A fitted model's guesses (not first-principles results).

ML-r2SCAN+rVV10 run on Al2Ag2TeSe3 [C2], (001) surface finished: surface energy per unit area = 0.51 J m⁻²
ML-r²SCAN run on Sc2As3N7 [P-42_1m], (201) surface finished: surface energy per unit area = 1.25 J m⁻²
ML-r2SCAN+rVV10 run on PaPuS3 [Pnma], (111) surface finished: surface energy per unit area = 1.07 J m⁻²
ML-r²SCAN run on BeNb4C2 [Cmcm], (010) surface finished: surface energy per unit area = 2.84 J m⁻²
ML-r²SCAN run on AuPtLa2 [Pmc2_1], (100) surface finished: surface energy per unit area = 0.93 J m⁻²
ML-r²SCAN run on Al5Pt3Sc2 [Cmc2_1], (310) surface finished: surface energy per unit area = 1.58 J m⁻²
ML-r²SCAN run on In2PdMg8 [I4/mmm], (101) surface finished: surface energy per unit area = 0.78 J m⁻²
ML-r2SCAN+rVV10 run on beryllium sulphide [F-43m], (110) surface finished: surface energy per unit area = 0.89 J m⁻²
ML-r²SCAN run on Cu3V2Ge [P6_3/mmc], (11-22) surface finished: surface energy per unit area = 1.81 J m⁻²
ML-GGA-PBEsol run on TiSeS [Imma], (103) surface finished: surface energy per unit area = 0.43 J m⁻²
ML-r²SCAN run on Mn4Ti2Hf3 [P2_1/c], (102) surface finished: surface energy per unit area = 1.98 J m⁻²
ML-r2SCAN+U run on KAsF4·2H2O [C2/c], (100) surface finished: surface energy per unit area = 0.16 J m⁻²
ML-r2SCAN+rVV10 run on Ba8Pd3Cu [R-3m], (10-14) surface finished: surface energy per unit area = 0.40 J m⁻²
ML-r²SCAN run on Sn5Pt3B [I-4m2], (112) surface finished: surface energy per unit area = 0.65 J m⁻²
ML-r²SCAN run on Ti4HfN5 [I4/m], (110) surface finished: surface energy per unit area = 2.06 J m⁻²
ML-r2SCAN+U run on SnFeMgLaO6 [Pc], (10-3) surface finished: surface energy per unit area = 1.31 J m⁻²
ML-r²SCAN run on Zr2NaO2 [R-3m], (01-18) surface finished: surface energy per unit area = 0.95 J m⁻²
ML-r²SCAN run on VBiCa2O6 [C2/m], (20-1) surface finished: surface energy per unit area = 0.54 J m⁻²
ML-r²SCAN run on CrPtYO6 [P-31c], (10-10) surface finished: surface energy per unit area = 1.13 J m⁻²
ML-r²SCAN run on Ta5Ge3 [I4/mcm], (211) surface finished: surface energy per unit area = 2.15 J m⁻²
ML-r²SCAN run on GaMgRbTe3 [I-42d], (100) surface finished: surface energy per unit area = 0.26 J m⁻²
ML-r²SCAN run on In2RuHf6 [P-62m], (10-10) surface finished: surface energy per unit area = 1.67 J m⁻²
ML-r²SCAN run on Bi6ZrTa4Hf [P3m1], (10-11) surface finished: surface energy per unit area = 0.75 J m⁻²
ML-r²SCAN run on LaNiGa [P21/c], (100) surface finished: surface energy per unit area = 1.01 J m⁻²
ML-r²SCAN run on Ga3Nb5B [P6_3/mcm], (0001) surface finished: surface energy per unit area = 2.39 J m⁻²
ML-r²SCAN run on MoTiN2 [Pnma], (012) surface finished: surface energy per unit area = 2.04 J m⁻²
ML-r²SCAN run on Ti35FeN18 [Fm-3], (110) surface finished: surface energy per unit area = 2.45 J m⁻²
ML-r²SCAN run on BiHf2As [R3m], (11-20) surface finished: surface energy per unit area = 1.19 J m⁻²
ML-r²SCAN run on Sr6Cs2Ge5Se7 [P1], (001) surface finished: surface energy per unit area = 0.21 J m⁻²
ML-r²SCAN run on GaIr3La2 [R-3m], (01-12) surface finished: surface energy per unit area = 1.31 J m⁻²
ML-r²SCAN run on MnNiCuAl [F-43m], (110) surface finished: surface energy per unit area = 1.76 J m⁻²
ML-GGA-PBEsol run on Pt7OsRu8VSc15 [R3m], (20-25) surface finished: surface energy per unit area = 2.18 J m⁻²